Approximate values: calculated results with some random noise added.

The trap depth Ec − Et (+/0) obtained with approximate HSE06 for interstitial O next to interstitial O in alpha-quartz SiO2 (P3221) is 7.1 eV.
Approximate HSE06 predicts the 3D migration barrier for diffusion of In-site Ge via In vacancies in bixbyite indium(III) oxide (No. 206, q = -2) to be about 2.62 eV.
The predicted valence band lineup (Ge measured from Si0.4375Ge0.5625) for the Ge–Si1−xGex (x = 0.5625) heterointerface, strained to Ge (110), using approximate HSE06 with spin–orbit coupling, is about 0.3 eV.
For a system consisting of diffusion of O-site Cl via O vacancies in zircon-type ZrSiO4 (No. 141, q = +1) (remark: At the highest saddle the closed shell isn't the lowest electronic state), the approximate r²SCAN 3D migration barrier is about 4.39 eV.
The approximate r²SCAN+rVV10 with HSE06 band edges conduction band lineup (ZrSeS measured from MoTe2) for a vertical ZrSeS/MoTe2 heterostructure of monolayers is -0.81 eV.
